crystal	symmetry	theory	result
SnNb2O6	Cc	ML-DFT (r2SCAN)	average phonon frequency 344 cm⁻¹
Ac2MgS4	Fd-3m	ML-DFT (r2SCAN)	net magnetic moment μ 0.000 μ_B/atom
cupric chloride	P2_1/c	ML-r2SCAN+U	maximum local spin magnetic moment μ_spin within a sphere 0.60 μB
BiSiTl5	P4/mnc	ML-DFT (r2SCAN)	ε″ (interband, 0.5 eV) 84
Ag2Gd2O10Ti3	P-1	ML-hybrid DFT (HSE06)	n_max − n_min 0.067
MgCdHgSe3	Cmc21	ML-r2SCAN+rVV10 shifted to the HSE06 gap	refractive index extrapolated to infinite wavelength 2.49
F6FrRu	R-3m	ML-DFT (r2SCAN)	ratio of bulk to shear moduli (K/G) 2.36
CaZr(LuO3)2	R-3	ML-r2SCAN shifted to the HSE06 gap	refractive index at 589 nm (E ⊥ c) 1.98
CsI5Zr2	P-1	ML-r2SCAN+rVV10 and r2SCAN	hole Fröhlich parameter α_h 2.44
CrFeGa2Pt4	P4/mmm	ML-DFT (r2SCAN)	absorptive part ε_2 of the interband dielectric function averaged from 800 to 2500 nm 34.9
AuBr6Tl	P-1	ML-hybrid DFT (HSE06)	estimated min. direct gap (incl. SOC) 2.06 eV
Al16CaO44Sc8Sr7	P-1	ML-DFT (r2SCAN)	E_ZPE 77 meV/atom